rubidium strontium bismuth oxide RbSr<sub>3</sub>BiO<sub>6</sub> (#167)
functional: ML-DFT (r2SCAN)
mass-specific isochoric heat capacity at 298 K: 0.362 J g⁻¹ K⁻¹

Ra<sub>2</sub>As<sub>6</sub>O<sub>11</sub> (#1)
functional: ML-DFT (r2SCAN)
mass-specific isochoric heat capacity at 298 K: 0.348 J g⁻¹ K⁻¹

cobalt aluminum phosphide Co<sub>2</sub>AlP (#123)
functional: ML-DFT (r2SCAN)
mass-specific isochoric heat capacity at 298 K: 0.495 J g⁻¹ K⁻¹

Ca2AlN (R3m)
functional: ML-DFT (r2SCAN)
mass-specific isochoric heat capacity at 298 K: 0.726 J g⁻¹ K⁻¹

Sm<sub>2</sub>Tm<sub>4</sub>Si<sub>3</sub>Te<sub>3</sub>O<sub>12</sub> (#164)
functional: ML-DFT (r2SCAN)
mass-specific isochoric heat capacity at 298 K: 0.283 J g⁻¹ K⁻¹

lead neodymium manganese oxide Pb<sub>4</sub>NdMn<sub>3</sub>O<sub>12</sub> (#166)
functional: ML-r²SCAN+U
mass-specific isochoric heat capacity at 298 K: 0.307 J g⁻¹ K⁻¹

strontium platinum oxide Sr<sub>2</sub>Pt<sub>3</sub>O<sub>8</sub> (#12)
functional: ML-DFT (r2SCAN)
mass-specific isochoric heat capacity at 298 K: 0.275 J g⁻¹ K⁻¹

calcium magnesium oxide Ca<sub>2</sub>MgO<sub>3</sub> (#71)
functional: ML-DFT (r2SCAN)
mass-specific isochoric heat capacity at 298 K: 0.806 J g⁻¹ K⁻¹

rubidium barium copper sulfide Rb<sub>3</sub>BaCu<sub>7</sub>S<sub>6</sub> (#12)
functional: ML-DFT (r2SCAN)
mass-specific isochoric heat capacity at 298 K: 0.387 J g⁻¹ K⁻¹

Sc<sub>2</sub>BSe<sub>3</sub>S (#2)
functional: ML-r²SCAN+rVV10
mass-specific isochoric heat capacity at 298 K: 0.413 J g⁻¹ K⁻¹

bismuth gallium aluminum sulfide BiGaAl<sub>2</sub>S<sub>6</sub> (#15)
functional: ML-r²SCAN+rVV10
mass-specific isochoric heat capacity at 298 K: 0.419 J g⁻¹ K⁻¹

Cu<sub>3</sub>SrSe<sub>4</sub>O<sub>12</sub> (#204)
functional: ML-DFT (r2SCAN)
mass-specific isochoric heat capacity at 298 K: 0.492 J g⁻¹ K⁻¹

rubidium palladium fluoride Rb<sub>2</sub>PdF<sub>6</sub> (#186)
functional: ML-DFT (r2SCAN)
mass-specific isochoric heat capacity at 298 K: 0.491 J g⁻¹ K⁻¹

BiCu2SbS4 (Pmc21)
functional: ML-DFT (r2SCAN)
mass-specific isochoric heat capacity at 298 K: 0.315 J g⁻¹ K⁻¹

CrSnTeO<sub>6</sub> (#35)
functional: ML-r²SCAN+U
mass-specific isochoric heat capacity at 298 K: 0.417 J g⁻¹ K⁻¹

calcium iron nitride CaFeN<sub>2</sub> (#43)
functional: ML-DFT (r2SCAN)
mass-specific isochoric heat capacity at 298 K: 0.630 J g⁻¹ K⁻¹

ZrNSe<sub>2</sub> (#11)
functional: ML-r²SCAN+rVV10
mass-specific isochoric heat capacity at 298 K: 0.328 J g⁻¹ K⁻¹

PdFe₂I₆ (C2/m, #12)
functional: ML-r²SCAN+rVV10
mass-specific isochoric heat capacity at 298 K: 0.222 J g⁻¹ K⁻¹

calcium tantalum thallium oxide Ca<sub>4</sub>Ta<sub>3</sub>Tl<sub>3</sub>O<sub>13</sub> (#14)
functional: ML-DFT (r2SCAN)
mass-specific isochoric heat capacity at 298 K: 0.303 J g⁻¹ K⁻¹

barium dihydride (#62)
functional: ML-DFT (r2SCAN)
mass-specific isochoric heat capacity at 298 K: 0.329 J g⁻¹ K⁻¹

6H-Ba<sub>3</sub>ZnRu<sub>2</sub>O<sub>9</sub>
functional: ML-r²SCAN+U
mass-specific isochoric heat capacity at 298 K: 0.373 J g⁻¹ K⁻¹

ordered In<sub>0.25</sub>Ga<sub>0.75</sub>Sb (#215)
functional: ML-r²SCAN+rVV10
mass-specific isochoric heat capacity at 298 K: 0.234 J g⁻¹ K⁻¹

Rb<sub>2</sub>ReBr<sub>4</sub>F<sub>2</sub> (#12)
functional: ML-r²SCAN+rVV10
mass-specific isochoric heat capacity at 298 K: 0.294 J g⁻¹ K⁻¹

HfGeSe (#129)
functional: ML-DFT (r2SCAN)
mass-specific isochoric heat capacity at 298 K: 0.213 J g⁻¹ K⁻¹